Estimates, from a fitted model

Ti3Ga2Te9 | ML-estimated electron affinity EA | 4.41 eV